Estimates for ideal, clean interfaces

Calculations on a film of tetragonal Sn(100) on fcc Co(100) with estimated r²SCAN+rVV10 yield a work of separation W_sep of 2.93 J m-2.

Calculations on a film of body-centered tetragonal In(101) on L12 CuAu3(110) with estimated r²SCAN+rVV10 yield a work of separation W_sep of 2.21 J m-2.

With estimated r²SCAN+rVV10, we obtain for a film of L12 NbIr3(100) on cubic GaSb(100) (remark: this method failed a lab check: work of separation) a work of separation W_sep of 3.39 J m-2.

With estimated r²SCAN+rVV10, we obtain for P42/mnm CrO2(101) on Fm-3m Pt(100) a work of separation W_sep of 2.02 J m-2.

With estimated r²SCAN+rVV10, we obtain for a film of L21 Co2FeAl(111) on hexagonal Hf2S(0001) a work of separation W_sep of 4.58 J m-2.

With estimated r²SCAN+rVV10, we obtain for a film of tetragonal PbClF(001) on hexagonal MoSe2(0001) a work of separation W_sep of 0.25 J m-2.

Calculations on a film of CsCl-type ThTe(110) on L12 VIr3(100) with estimated r²SCAN+rVV10 yield a work of separation W_sep of 3.7 J m-2.

With estimated r²SCAN+rVV10, we obtain for a film of cubic Ca(111) on cubic CoSi2(110) a work of separation W_sep of 2.69 J m-2.

With estimated r²SCAN+rVV10, we obtain for a film of orthorhombic ZrPtGe(100) on tetragonal PtS(110) (remark: this method failed a lab check: work of separation) a work of separation W_sep of 3.91 J m-2.

With estimated r²SCAN+rVV10, we obtain for LiTaO3(11−20) with a Ce(111) overlayer (remark: this method failed a lab check: a work of adhesion's change between two substrates) a work of separation W_sep of 1.98 J m-2.

With estimated r²SCAN+rVV10, we obtain for a film of A15 Nb3Au(100) on anti-Ruddlesden–Popper Ca4Bi2O(001) (remark: this method failed a lab check: work of separation) a work of separation W_sep of 1.39 J m-2.

With estimated r²SCAN+rVV10, we obtain for a film of cubic ZrC(100) on tetragonal MoO2(100) a work of separation W_sep of 1.22 J m-2.

Calculations on a film of triclinic Nb2Se9(001) on rhombohedral KHoS2(10-14) with estimated r²SCAN+rVV10 yield a work of separation W_sep of 0.38 J m-2.

With estimated r²SCAN+rVV10, we obtain for Pnma Nb2C(100) on Im-3m Mo(110) a work of separation W_sep of 3.81 J m-2.

Calculations on a film of tetragonal Rb2CaH4(001) on hexagonal CdS(11-20) with estimated r²SCAN+rVV10 yield a work of separation W_sep of 0.46 J m-2.

With estimated r²SCAN+rVV10, we obtain for a film of tetragonal TiAl(110) on cubic BaTe(100) (remark: this method failed a lab check: work of separation) a work of separation W_sep of 0.75 J m-2.

With estimated r²SCAN+rVV10, we obtain for a film of orthorhombic HfSi(110) on β-BaCu4S3(010) (remark: this method failed a lab check: work of separation) a work of separation W_sep of 1.29 J m-2.

Calculations on a film of tetragonal ZnGeP2(100) on orthorhombic CaTiO3(010) with estimated r²SCAN+rVV10 yield a work of separation W_sep of 1.09 J m-2.

With estimated r²SCAN+rVV10, we obtain for a film of cubic ZrRh3(110) on hexagonal TiB2(10-12) a work of separation W_sep of 4.86 J m-2.

With estimated r²SCAN+rVV10, we obtain for a film of α-Al(110) on cubic KZnF3(110) (remark: this method failed a lab check: work of separation) a work of separation W_sep of 1.16 J m-2.

Calculations on a film of tetragonal WSi2(110) on cubic YIr2(100) with estimated r²SCAN+rVV10 yield a work of separation W_sep of 3.93 J m-2.

With estimated r²SCAN+rVV10, we obtain for Cmcm ScSi(111) on Fm-3m VN(100) a work of separation W_sep of 1.65 J m-2.

Calculations on PtSi(111) with a Pt(001) overlayer with estimated r²SCAN+rVV10 (remark: this method has passed no lab check, and failed one on pairs that react) yield a work of separation W_sep of 3.89 J m-2.

With estimated r²SCAN+rVV10, we obtain for a film of hexagonal MnBi(10-10) on fcc Pt(100) a work of separation W_sep of 3.48 J m-2.

Calculations on a film of α-Ta(110) on rhombohedral Bi4Se3(0001) with estimated r²SCAN+rVV10 yield a work of separation W_sep of 3.08 J m-2.

Calculations on NiSi(011) with an Os(0001) overlayer with estimated r²SCAN+rVV10 (remark: this method has passed no lab check, and failed one on pairs that react) yield a work of separation W_sep of 4.29 J m-2.

Calculations on a film of cubic KMgF3(100) on cubic ZnSe(110) with estimated r²SCAN+rVV10 yield a work of separation W_sep of 0.33 J m-2.

With estimated r²SCAN+rVV10, we obtain for a film of hexagonal Hf5Ge3(0001) on fluorite-type PrH2(111) a work of separation W_sep of 1.97 J m-2.

With estimated r²SCAN+rVV10, we obtain for Li3PO4(110) with a CoAl(110) overlayer (remark: this method failed a lab check: a work of adhesion's change between two substrates) a work of separation W_sep of 0.52 J m-2.

Calculations on corundum-structured Ga2O3(11−20) with a NiAl(110) overlayer with estimated r²SCAN+rVV10 (remark: this method failed a lab check: a work of adhesion's change between two substrates) yield a work of separation W_sep of 1.61 J m-2.

Calculations on a film of D88 Ti5Si3(0001) on hexagonal GaS(0001) with estimated r²SCAN+rVV10 (remark: this method failed a lab check: work of separation) yield a work of separation W_sep of 1 J m-2.

With estimated r²SCAN+rVV10, we obtain for a film of orthorhombic YGe3(010) on cubic ScAuSn(100) (remark: this method failed a lab check: work of separation) a work of separation W_sep of 1.89 J m-2.